ML estimates for real and hypothetical materials (not simulated directly)

We ran ML-HSE06 hybrid DFT on rhombohedral SrBi2La2O7 in R32 and found that its refractive index is 2.04.

When Na2Mo2O7 in C2/m is calculated with ML-GGA-PBEsol, the predicted direct band gap is 3.45 eV.

We ran ML-r2SCAN meta-GGA on cubic Ba2Sr6RhNi in Im-3m and found that its total magnetic moment per atom is 0.070 μ_B/atom.

We ran ML-r2SCAN meta-GGA on hexagonal Ba2PdNiP2 in P-6m2 and found that its ω_p,max is 4.71 eV.